# Learned estimates of DFT results for real and hypothetical materials (not calculations)

crystal, functional, remark, predicted band gap including tail states [eV]
"non-crystalline TiGaOxNy (Ti:Ga = 67:33, O:N = 66:34)", ML-r²SCAN, a learned potential made the glass, 2.12